Estimates for ideal, clean interfaces

{"formula": "D0a TaNi₃ (001) grown on bcc lithium (110)", "xc": "ML-r2SCAN+rVV10", "W_sep [J/m^2]": 2.38}
{"formula": "tetragonal barium trisulfide (100) grown on cubic TiPtSn (100)", "xc": "ML-r2SCAN+rVV10", "W_sep [J/m^2]": 1.78}